Properties predicted by machine learning (not simulated directly)

P4132 Ta3Al2C(100) on I4/mcm Mo5Si3(101) by ML-r2SCAN+rVV10 (remark: this method failed a lab check) -> ideal work of separation (W<sub>sep</sub>) 4.83 J m-2
Na<sub>3</sub>As<sub>2</sub>P<sub>4</sub>Rh<sub>3</sub>O<sub>21</sub> in Cc, monoclinic by ML-r2SCAN+U -> predicted electronic band gap 1.52 eV
AlRhZrO5 in Pc by ML-r2SCAN -> effective mass (holes) 3.9 m₀
K2LaInI6 in R3, (10-17) surface, from the bulk band edges by ML-HSE06 -> ionization energy 5.80 eV
ZrTa<sub>2</sub>C<sub>3</sub> in P-3m1, trigonal by ML-r2SCAN -> predicted electronic band gap 0.00 eV
SrZr<sub>0.75</sub>Sn<sub>0.25</sub>O<sub>3</sub>–NaTaO<sub>3</sub> heterointerface, strained to SrTiO<sub>3</sub> (001) by an ML model of a dielectric-dependent hybrid + spin-orbit coupling (remark: this method failed a lab check) -> conduction-band offset (NaTaO<sub>3</sub> minus SrZr<sub>0.75</sub>Sn<sub>0.25</sub>O<sub>3</sub>) -1.86 eV
Sr8Bi5Cl in I-4, neutral Sr vacancy, Sr-rich by ML-r2SCAN+rVV10 -> formation energy 2.95 eV
SrY4Al3Si7 in P-6m2 by ML-PBEsol -> bulk modulus B<sub>0</sub> 80 GPa